Surrogate-model predictions

monoclinic HfO2, N substituting for O beside Ag replacing a Hf atom by ML-estimated HSE06 (remark: shallow levels aren't counted) → transition level above valence band (+3/+2) 0.96 eV
α-quartz SiO2, complex of a Cu interstitial and an O atom at an interstitial site by estimated HSE06 (remark: shallow levels aren't counted) → ε(+1/0) above the valence band maximum 2.85 eV
3C-SiC, Zn_C-Zn_C complex by ML-HSE06 (remark: shallow levels aren't counted) → transition level above valence band (-1/-2) 1.71 eV